Surrogate-model predictions for possibly hypothetical materials

TiRh3 on ZnS(001); ML-DFT (r2SCAN); interface energy 0.50 J m-2
Gd5Si3/AlP(001) interface; ML-DFT (r2SCAN); interface energy -0.29 J m-2
VNi3/CdS(10-10) interface; ML-DFT (r2SCAN); interface energy 0.93 J m-2
ScRh on CdZnTe2(001); ML-DFT (r2SCAN); interface energy 0.44 J m-2
Na/AlN(0001) interface; ML-DFT (r2SCAN); interface energy 1.77 J m-2
PdAs2 on GaN(000-1); ML-DFT (r2SCAN); interface energy 1.84 J m-2
W2B/Si(110) interface, with La segregated at the interface; ML-DFT (r2SCAN); interface energy 1.14 J m-2
TiRe on AlGaSb2(001); ML-DFT (r2SCAN); interface energy 0.47 J m-2
TiCr2/ZnSe(001) interface; ML-DFT (r2SCAN); interface energy 0.46 J m-2
Nb4N5/Ge(111) interface; ML-DFT (r2SCAN); interface energy 1.58 J m-2
TaIr/AlAs(001) interface; ML-DFT (r2SCAN); interface energy 1.21 J m-2
TiB2/4H-SiC(0001) interface; ML-DFT (r2SCAN); interface energy 1.49 J m-2
AuSn on Si(001), with segregated Ag; ML-DFT (r2SCAN); interface energy 0.79 J m-2
Ti3Au/3C-SiC(110) interface; ML-DFT (r2SCAN); interface energy 1.38 J m-2
La/β-Ga2O3(-201) interface; ML-DFT (r2SCAN); interface energy -6.52 J m-2
TiAl on N-terminated diamond(001); ML-DFT (r2SCAN); interface energy 1.11 J m-2
Ni3Si on InAlAs2(001); ML-DFT (r2SCAN); interface energy 1.27 J m-2
ErH2 on H-terminated diamond(111); ML-DFT (r2SCAN); interface energy 0.19 J m-2
Yb3Ge5/Ga2AsP(110) interface; ML-DFT (r2SCAN); interface energy 0.08 J m-2
LaPd3/ZnSe(001) interface; ML-DFT (r2SCAN); interface energy -0.32 J m-2
VH2 on CdSe(10-10); ML-DFT (r2SCAN); interface energy 0.98 J m-2
NiSi/GaAs(100) interface; ML-DFT (r2SCAN); interface energy 1.41 J m-2
TaNi3/BeTe(110) interface; ML-DFT (r2SCAN); interface energy 1.33 J m-2
VN/InGaAs2(110) interface; ML-DFT (r2SCAN); interface energy 1.01 J m-2